Surrogate-model predictions

The complex formed by a substitutional Sn atom and interstitial F (Sn_{Ge}–F_{i}) in diamond-cubic germanium was studied in estimated hybrid DFT (HSE06), where its binding energy (positive if they attract) (between neutral defects) equals -0.01 eV.
The complex formed by a Zr substitutional on Al and interstitial Mn (Zr_{Al}–Mn_{i}) in wurtzite aluminium nitride was studied in estimated hybrid DFT (HSE06), where its binding energy (positive if they attract) (Zr_Al(+1) + Mn_i(+2) → Zr_Al–Mn_i(+3)) equals -0.87 eV.
The complex formed by a F substitutional on O and interstitial Cl (F_{O}–Cl_{i}) in rutile stannic oxide in No. 136 was studied in ML-predicted hybrid DFT (HSE06), where its binding energy (positive if they attract) (F_O(+1) + Cl_i(+1) + 2 e⁻ → F_O–Cl_i(0)) equals -0.07 eV.
The complex formed by a C substitutional on Hf and interstitial Mn (C_{Hf}–Mn_{i}) in monoclinic hafnium dioxide was studied in ML-hybrid DFT (HSE06), where its binding energy (positive if they attract) (C_Hf(-4) + Mn_i(-1) → C_Hf–Mn_i(-5)) equals 1.64 eV.
The complex formed by a P substitutional on Si and interstitial Cr (P_{Si}–Cr_{i}) in beta-trisilicon tetranitride was studied in ML-predicted hybrid DFT (HSE06), where its binding energy (positive if they attract) (P_Si(-3) + Cr_i(0) → P_Si–Cr_i(-3)) equals 2.48 eV.
The complex formed by a Te substitutional on N and a vacancy on the N sublattice (TeN–VN) in wurtzite gallium(III) nitride was studied in ML-predicted hybrid DFT (HSE06), where its binding energy (positive if they attract) (Fermi level at mid-gap) equals 0.29 eV.
Within ML-predicted hybrid DFT (HSE06), the complex formed by a Si antisite on the C site and a Sn substitutional on C (SiC–SnC) in 4H-carborundum is found to have a binding energy (positive if they attract) (Si_C(0) + Sn_C(+1) → Si_C–Sn_C(+1)) of 0.38 eV.
The complex formed by an As substitutional on O and a W substitutional on Ga (AsO–WGa) in β-gallia in No. 12 was studied in ML-hybrid DFT (HSE06), where its binding energy (positive if they attract) (between neutral defects) equals 1.89 eV.
Within estimated hybrid DFT (HSE06), Ba on Zr's site next to Hf on Zr's site in monoclinic ZrO2 in P21/c is found to have a binding energy (positive if they attract) (Fermi level at mid-gap) of 0.03 eV.
The complex formed by a C substitutional on O and a Ca substitutional on Ge (CO–CaGe) in rutile germanium oxide in No. 136 was studied in ML-estimated hybrid DFT (HSE06), where its binding energy (positive if they attract) (C_O(+4) + Ca_Ge(-2) → C_O–Ca_Ge(+2)) equals 4.39 eV.
Hf on Al's site next to Zr on Al's site in θ-Al2O3 in C2/m was studied in estimated hybrid DFT (HSE06), where its binding energy (positive if they attract) (Hf_Al(-1) + Zr_Al(-1) → Hf_Al–Zr_Al(-2)) equals 0.99 eV.
The complex formed by a Ca substitutional on In and a Ga substitutional on In (CaIn–GaIn) in bixbyite indium sesquioxide in No. 206 was studied in ML-hybrid DFT (HSE06), where its binding energy (positive if they attract) (between neutral defects) equals 0.36 eV.